Crystal & Symmetry & Theory & Result \\
\hline
Sr3Ca9Zn4Ag12 & R-3m & ML-DFT (r2SCAN) & bulk over shear modulus 3.0 \\
Sr2Pt3Sn & Fmmm & ML-DFT (r2SCAN) & highest plasma frequency 4.2 eV \\